Estimates, from a fitted model

Columns: ML-estimated elastic constant C44 [GPa]; ML-estimated thermal conductivity [W/m·K]
SiPt2O4 = 68 15.0
Ba0.2Sr0.8O2 = 33.4 1.49
LiTl2I3 = 6.9 0.279
Mn3.6Sn0.4 = 87 5.3
KH0.51Br0.49 = 8.7 2.08
Al0.8Co6.31Ni0.01W0.88 = 160 20.5
BSe3 = 9.5 3.17
Pb0.95Co0.05I2 [P63mc] = 7.2 0.50